Q: What does ML-DFT-r2SCAN give for phosphorus in copper at 900 K?
A: The free energy change per solute atom on segregation from the bulk to grain boundaries is -0.83 eV.

Task: estimate the ML-DFT-r2SCAN result for C in hcp Co at 450 K.
Answer: free energy change per solute atom on segregation from the bulk to grain boundaries -0.57 eV

Q: What does ML-DFT-r2SCAN give for scandium in hexagonal close-packed cobalt at 400 K?
A: The free energy change per solute atom on segregation from the bulk to grain boundaries is -0.76 eV.

Q: What does ML-DFT-r2SCAN give for barium in tantalum at 600 K?
A: The free energy change per solute atom on segregation from the bulk to grain boundaries is -1.69 eV.

Task: estimate the ML-DFT-r2SCAN result for O in W at 550 K.
Answer: free energy change per solute atom on segregation from the bulk to grain boundaries -3.16 eV

Q: What does ML-DFT-r2SCAN give for tellurium in copper at 900 K?
A: The free energy change per solute atom on segregation from the bulk to grain boundaries is -0.91 eV.

Q: What does ML-DFT-r2SCAN give for tantalum in palladium at 550 K?
A: The free energy change per solute atom on segregation from the bulk to grain boundaries is -0.05 eV.

Q: What does ML-DFT-r2SCAN give for P in Ru at 850 K?
A: The free energy change per solute atom on segregation from the bulk to grain boundaries is -1.39 eV.

Task: estimate the ML-DFT-r2SCAN result for mercury in nickel at 900 K.
Answer: free energy change per solute atom on segregation from the bulk to grain boundaries -0.78 eV

Task: estimate the ML-DFT-r2SCAN result for C in Rh at 600 K.
Answer: free energy change per solute atom on segregation from the bulk to grain boundaries -0.75 eV

Q: What does ML-DFT-r2SCAN give for titanium in platinum at 700 K?
A: The free energy change per solute atom on segregation from the bulk to grain boundaries is 0.03 eV.

Task: estimate the ML-DFT-r2SCAN result for Ti in Ni at 750 K.
Answer: free energy change per solute atom on segregation from the bulk to grain boundaries -0.39 eV